Machine-learning estimates, not calculations

Calculations on a film of hexagonal Sc₅Ge₃ (101̄1) on B2 HoRh (110) with estimated r²SCAN+rVV10 yield a work of separation of 2.45 J/m².
Calculations on the YAlO₃ (001) (orthorhombic perovskite type)–Sc (0001) interface with estimated r²SCAN+rVV10 (remark: this method failed a lab check: a work of adhesion's change between two substrates) yield a work of separation of 2.52 J/m².
With estimated r²SCAN+rVV10, we obtain for a film of bcc V (110) on orthorhombic KAuO₂ (001) (remark: this method failed a lab check: work of separation) a work of separation of 0.32 J/m².
With estimated r²SCAN+rVV10, we obtain for I41md NbAs(101) on R-3m PtCoO2(01-12) a work of separation of 2.71 J/m².
With estimated r²SCAN+rVV10, we obtain for a film of tetragonal Ti₅Se₄ (110) on orthorhombic Cr₃C₂ (001) a work of separation of 2.28 J/m².
With estimated r²SCAN+rVV10, we obtain for a film of orthorhombic V₃B₄ (112) on rock-salt ThP (100) a work of separation of 2.24 J/m².
Calculations on a film of cubic Mg₂Ge (110) on cubic SiGe (110) with estimated r²SCAN+rVV10 yield a work of separation of 1.68 J/m².
With estimated r²SCAN+rVV10, we obtain for a film of tetragonal Cr₅B₃ (112) on tetragonal Rb₂HgO₂ (101) (remark: this method failed a lab check: work of separation) a work of separation of 1.3 J/m².